Values estimated by a neural network for materials that may not exist (not calculations)

With ML-GGA-PBEsol, we obtain for TaV5W4 [#74] an electron-phonon resistivity at 300 K of 13.4 uOhm cm.
Calculations on Lu7ZrO4 [Cmcm] with ML-r²SCAN yield an electron-phonon resistivity at 300 K of 89 uOhm cm.
Calculations on Ti2V2N3 [#12] with ML-r²SCAN yield an electron-phonon resistivity at 300 K of 41.9 uOhm cm.
With ML-r²SCAN, we obtain for Y16Zn2Sn3Te3Se4 [#1] an electron-phonon resistivity at 300 K of 125 uOhm cm.
With ML-r²SCAN, we obtain for ThSiSe [#139] an electron-phonon resistivity at 300 K of 24.8 uOhm cm.
With ML-r²SCAN, we obtain for Hf3H8 [#166] an electron-phonon resistivity at 300 K of 22.9 uOhm cm.
With ML-PBEsol + SOC, we obtain for TaNbSiNi [Pmmn] an electron-phonon resistivity at 300 K of 54 uOhm cm.
With ML-PBEsol + SOC, we obtain for Y4Hf3Ir9Se7 [#12] an electron-phonon resistivity at 300 K of 116 uOhm cm.
Calculations on Mn4Fe2C3 [#55] with ML-r²SCAN yield an electron-phonon resistivity at 300 K of 70 uOhm cm.
With ML-r²SCAN, we obtain for ordered DyGe0.25Si0.75 [#25] an electron-phonon resistivity at 300 K of 26.3 uOhm cm.
Calculations on SrZnIn4 [#97] with ML-r²SCAN yield an electron-phonon resistivity at 300 K of 26.0 uOhm cm.
With ML-PBEsol + SOC, we obtain for VAgI [P-3m1] an electron-phonon resistivity at 300 K of 81 uOhm cm.
Calculations on Rh2SnAl [#225] with ML-GGA-PBEsol yield an electron-phonon resistivity at 300 K of 17.6 uOhm cm.
Calculations on Zr4Ga2Al9Si [#47] with ML-r²SCAN yield an electron-phonon resistivity at 300 K of 13.0 uOhm cm.
With ML-r²SCAN, we obtain for AlTe [#225] an electron-phonon resistivity at 300 K of 21.2 uOhm cm.
With ML-r²SCAN, we obtain for CaY3NiGe2Ir3 [#139] an electron-phonon resistivity at 300 K of 49 uOhm cm.
With ML-r²SCAN, we obtain for Re2Si3 [#139] an electron-phonon resistivity at 300 K of 16.7 uOhm cm.
With ML-r²SCAN, we obtain for Ti3MoS2N3 [#187] an electron-phonon resistivity at 300 K of 63 uOhm cm.
With ML-r²SCAN, we obtain for L21 ScCu2Al an electron-phonon resistivity at 300 K of 14.4 uOhm cm.
With ML-r²SCAN, we obtain for CsSb2 [#229] an electron-phonon resistivity at 300 K of 37.7 uOhm cm.
Calculations on Si2Se3 [P-3m1] with ML-r²SCAN yield an electron-phonon resistivity at 300 K of 55 uOhm cm.
Calculations on FeAlO2 [#194] with ML-r²SCAN yield an electron-phonon resistivity at 300 K of 25.6 uOhm cm.
Calculations on Y2ScRh4Al [#205] with ML-r²SCAN yield an electron-phonon resistivity at 300 K of 12.5 uOhm cm.
With ML-GGA-PBEsol, we obtain for MnCo3B2 [#127] an electron-phonon resistivity at 300 K of 27.9 uOhm cm.